Estimated by a model fitted to DFT

{"formula": "rock-salt MgO(100)/orthorhombic AlTaO4(010)", "xc": "estimated r²SCAN+rVV10", "W_sep [J/m²]": 1.1}
{"formula": "1T'-MoTe2(001)/trigonal Ta2C(10-10)", "xc": "estimated r²SCAN+rVV10", "W_sep [J/m²]": 1.91}
{"formula": "hexagonal TiB2(0001)/rhombohedral MnTiO3(0001)", "xc": "estimated r²SCAN+rVV10", "remark": "this method failed a lab check: work of separation", "W_sep [J/m²]": 3.45}
{"formula": "orthorhombic Co2Si(100)/cubic BeSe(100)", "xc": "estimated r²SCAN+rVV10", "remark": "this method failed a lab check: work of separation", "W_sep [J/m²]": 2.24}
{"formula": "tetragonal V3B2(100)/cubic SnF3(110)", "xc": "estimated r²SCAN+rVV10", "remark": "this method failed a lab check: work of separation", "W_sep [J/m²]": 2.67}
{"formula": "B20 PdGa(100)/rhombohedral Al2O3(01-12)", "xc": "estimated r²SCAN+rVV10", "remark": "this method failed a lab check: work of separation", "W_sep [J/m²]": 1.22}
{"formula": "R-3m Sb(0001) on P-3m1 SnS2(0001)", "xc": "estimated r²SCAN+rVV10", "remark": "this method failed a lab check: work of separation", "W_sep [J/m²]": 0.29}
{"formula": "fcc Pt(110)/orthorhombic BaH2(001)", "xc": "estimated r²SCAN+rVV10", "remark": "this method failed a lab check: work of separation", "W_sep [J/m²]": 2.47}
{"formula": "hexagonal Ru7B3(0001)/fluorite CaF2(111)", "xc": "estimated r²SCAN+rVV10", "remark": "this method failed a lab check: work of separation", "W_sep [J/m²]": 1.06}
{"formula": "Fm-3m GeTe(100) on Fm-3m LaP(100)", "xc": "estimated r²SCAN+rVV10", "W_sep [J/m²]": 1.25}
{"formula": "rutile-type SiO2(100) covered by Sb(0001)", "xc": "estimated r²SCAN+rVV10", "remark": "this method failed a lab check: a work of adhesion's change between two substrates", "W_sep [J/m²]": 0.24}
{"formula": "Fm-3m Rh(100) on P4/mmm MnPt(110)", "xc": "estimated r²SCAN+rVV10", "W_sep [J/m²]": 4.55}
{"formula": "P42/mnm RuO2(100) on P6/mmm ThNi2(10-11)", "xc": "estimated r²SCAN+rVV10", "W_sep [J/m²]": 3.74}
{"formula": "orthorhombic Fe3Al2Si4(010)/cubic AcH2(111)", "xc": "estimated r²SCAN+rVV10", "W_sep [J/m²]": 1.87}
{"formula": "Ni2Si(100) covered by Ce(001)", "xc": "estimated r²SCAN+rVV10", "remark": "this method has passed no lab check, and failed one on pairs that react", "W_sep [J/m²]": 3.44}
{"formula": "Pm-3m LaSn3(111) on Pm-3m KMnF3(111)", "xc": "estimated r²SCAN+rVV10", "remark": "this method failed a lab check: work of separation", "W_sep [J/m²]": 1.1}
{"formula": "hexagonal BN(0001)/orthorhombic Ca2SiO4(110)", "xc": "estimated r²SCAN+rVV10", "W_sep [J/m²]": 0.28}
{"formula": "orthorhombic CoB(210)/orthorhombic KO(110)", "xc": "estimated r²SCAN+rVV10", "remark": "this method failed a lab check: work of separation", "W_sep [J/m²]": 1.14}
{"formula": "I4/m Ti5Se4(100) on P63/mmc Os(10-10)", "xc": "estimated r²SCAN+rVV10", "W_sep [J/m²]": 2.73}
{"formula": "hexagonal Pd2Si(11-21)/monoclinic Pt3Si(11-1)", "xc": "estimated r²SCAN+rVV10", "W_sep [J/m²]": 3.18}
{"formula": "cubic LaMg(100)/c-BN(100)", "xc": "estimated r²SCAN+rVV10", "remark": "this method failed a lab check: work of separation", "W_sep [J/m²]": 3.26}
{"formula": "Fm-3m ZrC(100) on Cmcm ScGe(010)", "xc": "estimated r²SCAN+rVV10", "W_sep [J/m²]": 1.84}
{"formula": "antiperovskite Ti3InN(111)/tetragonal Ba2ZrO4(001)", "xc": "estimated r²SCAN+rVV10", "remark": "this method failed a lab check: work of separation", "W_sep [J/m²]": 1.19}
{"formula": "cubic Co2MnSi(110)/cubic CdF2(110)", "xc": "estimated r²SCAN+rVV10", "remark": "this method failed a lab check: work of separation", "W_sep [J/m²]": 1.34}